Estimates for ideal, clean interfaces

[estimated r²SCAN+rVV10] Ag (110) on a Mo3Ge (100) substrate: work of separation (WoS) = 2.71 J/m²
[estimated r²SCAN+rVV10] MgAl2C2 (0001) on a LiNbO2 (0001) substrate: work of separation (WoS) = 0.6 J/m²
[estimated r²SCAN+rVV10] TmAu (110) on a FeAl6 (111) substrate: work of separation (WoS) = 2.39 J/m²
[estimated r²SCAN+rVV10] TbTe (100) on a HgCdO2 (11-1) substrate (remark: this method failed a lab check: work of separation): work of separation (WoS) = 2.22 J/m²
[estimated r²SCAN+rVV10] CoSi (110) on a PaN (100) substrate: work of separation (WoS) = 2.32 J/m²
[estimated r²SCAN+rVV10] Pm-3m TiIr3(100) on Im-3m Fe(100): work of separation (WoS) = 4.77 J/m²
[estimated r²SCAN+rVV10] Pm-3n Mo3Si(100) on P6/mmm YCo5(10-10): work of separation (WoS) = 4.79 J/m²
[estimated r²SCAN+rVV10] TiSi2 (010) [Fddd] on a Ni2In3 (01-11) substrate: work of separation (WoS) = 2.14 J/m²
[estimated r²SCAN+rVV10] I41/amd Sn(101) on F-43m AlP(111)B (remark: this method failed a lab check: work of separation): work of separation (WoS) = 1.02 J/m²
[estimated r²SCAN+rVV10] TaB2 (10-11) on an YGe (010) substrate: work of separation (WoS) = 2.69 J/m²
[estimated r²SCAN+rVV10] P-3m1 SrMg2As2(0001) on Fm-3m SrSe(100): work of separation (WoS) = 0.57 J/m²
[estimated r²SCAN+rVV10] Zn (0001) on a Ge (111) substrate (remark: this method failed a lab check: work of separation): work of separation (WoS) = 1.43 J/m²